Estimated by a model fitted to DFT

- HfO2 (Pca2_1, no. 29), interstitial Mn paired with Ti replacing Hf: surrogate hybrid DFT (HSE06) (remark: shallow levels aren't counted) transition level below conduction band (+5/+4) 4.99 eV